B7In3N2 (I4/mmm, #139); ML-DFT-r2SCAN; elastic shear modulus 60 GPa
amorphous Nb61La27Ta12 oxide; ML-r2SCAN with HSE06's shift (remark: a learned potential made the glass; this method failed a lab check); predicted optical band gap E_g from the Tauc plot 4.42 eV
interface of SrSn0.25Zr0.75O3 with Pb0.5Ca0.5HfO3, strained to SrTiO3 (001); an ML model of a dielectric-dependent hybrid + SOC (remark: this method failed a lab check); ΔE_v (SrZr0.75Sn0.25O3 relative to Ca0.5Pb0.5HfO3) -1.67 eV
B4Hf3ScW8 (P3, #143), (0001) surface plane; ML-DFT-r2SCAN; γ_surf 2.98 J/m^2